Calculated results with some random noise added

HfO2 [Pca21], Sc on Hf's site next to Zr on Hf's site | approximate HSE06 | ε(0/−) − E$_v$ 0.53 eV
alpha-aluminum oxide, lanthanum dopant on an aluminum site paired with a lanthanum dopant on an aluminum site | approximate HSE06 | ε(0/−) − E$_v$ 7.97 eV